Learned estimates of DFT results for materials that may not exist

ML-r2SCAN+rVV10 with HSE06 band edges run on SiO2(110) [I-42d] covered by TaN(10-10) [P-6m2], coincidence cell 2 (remark: this method failed a lab check) finished: n-SBH = 3.65 eV
an ML model of the study of adsorption in HSE06 (starting from r2SCAN+rVV10's structures) run on YIrB (space group P-6m2), (0001) surface finished: adsorption energy E_ads of O at the HSE06 level = -2.21 eV
ML-r²SCAN run on AgV2SbO8 (space group Cccm) finished: conduction-band effective mass = 2.71 m₀
ML-r2SCAN+U and HSE06 run on triclinic Sr3Fe2IrOsO12 (space group P-1) finished: ε(0) = 34.9
ML-r2SCAN+rVV10 with HSE06 band edges run on CuAu(101) on BaWO4(001) (scheelite structure) finished: n-SBH = 2.45 eV
ML-GW (G0W0 from HSE06) run on tetragonal SrYCuFeO5 (space group P4mm) finished: estimated bandgap = 2.61 eV
ML-r²SCAN run on SiC (space group Pm-3n), (110) surface finished: specific surface energy = 1.69 J m⁻²
ML-r²SCAN run on monoclinic Sr6Al2CrN8 (space group P21) finished: average lattice thermal conductivity κ_L at 300 K without isotope scattering (Boltzmann transport equation, r2SCAN) = 2.34 W m⁻¹ K⁻¹